Approximate values: calculated results with some random noise added.

With approximate r2SCAN+rVV10 with HSE06 band edges, the valence offset (film less substrate) for the orthorhombic Li2PdO2 (001)/orthorhombic InSbS3 (001) interface is -0.09 eV.
Question: For the tetragonal MgTa2O6 (101)/cubic K2SnCl6 (100) interface, what is the valence offset (film less substrate) in approximate r2SCAN+rVV10 with HSE06 band edges? Answer: about -0.8 eV.
Note on the tetragonal HfO2 (001)/trigonal Nd2O3 (01-11) interface (remark: 4f levels left out): valence offset (film less substrate) with approximate r2SCAN+rVV10 with HSE06 band edges is -1.3 eV.
The predicted valence offset (film less substrate) for the SiO2 (100) (I-42d)/monoclinic LiTa3O8 (110) interface, using approximate r2SCAN+rVV10 with HSE06 band edges, is about -0.59 eV.
Question: For P42/mnm Bi2MgO6(110) on Fm-3m Li2S(110), what is the valence offset (film less substrate) in approximate r2SCAN+rVV10 with HSE06 band edges? Answer: -0.3 eV.
For I-42m Ag2BaGeS4(001) on Pm-3m RbCaF3(100), approximate r2SCAN+rVV10 with HSE06 band edges gives the valence offset (film less substrate) as 5.1 eV.
When the cubic ScNiBi (110)/tetragonal NbO2 (100) interface is treated with approximate r2SCAN+rVV10 with HSE06 band edges, the valence offset (film less substrate) is about 0.97 eV.
[approximate r2SCAN+rVV10 with HSE06 band edges] The valence offset (film less substrate) for R-3m KLaTe2(10-14) on Fm-3m LaP(100) is about -0.67 eV.
The entry for the monoclinic La2SiO5 (010)/rhombohedral Ba2PCl (0001) interface records the approximate r2SCAN+rVV10 with HSE06 band edges valence offset (film less substrate) as -2.92 eV.
Approximate r2SCAN+rVV10 with HSE06 band edges puts the valence offset (film less substrate) for the rhombohedral Ba3Nb2O8 (0001)/cubic CdF2 (111) interface at 1.40 eV.
Approximate r2SCAN+rVV10 with HSE06 band edges puts the valence offset (film less substrate) for R3m CsGeI3(11-20) on P-4m2 InGaSb2(001) [zincblende (100)] at about -1.3 eV.
The approximate r2SCAN+rVV10 with HSE06 band edges valence offset (film less substrate) for the orthorhombic Sn2S3 (001)/orthorhombic MgB4 (100) interface is -1.4 eV.
The valence offset (film less substrate) for the tetragonal InGaAs2 (112) [zincblende (110)]/tetragonal AgAlS2 (101) interface, according to approximate r2SCAN+rVV10 with HSE06 band edges, is about 0.8 eV.
The table lists the approximate r2SCAN+rVV10 with HSE06 band edges valence offset (film less substrate) for P213 RuSi(110) on P63mc BeO(11-20) as 4.82 eV.
Note that the approximate r2SCAN+rVV10 with HSE06 band edges valence offset (film less substrate) for the hexagonal CdSe (10-10)/trigonal HfS2 (0001) interface is about 1.00 eV.
Applied to P-3m1 Hf2N2S(01-11) on I-42d SiO2(001), approximate r2SCAN+rVV10 with HSE06 band edges gives the valence offset (film less substrate) as 4.25 eV.
The approximate r2SCAN+rVV10 with HSE06 band edges number for the valence offset (film less substrate) of P4/nmm BaHBr(101) on F-43m ZnSe(110) is -1.7 eV.
In the approximate r2SCAN+rVV10 with HSE06 band edges description of the hexagonal BN (0001)/cubic CaF2 (111) interface, the valence offset (film less substrate) is about 2.73 eV.
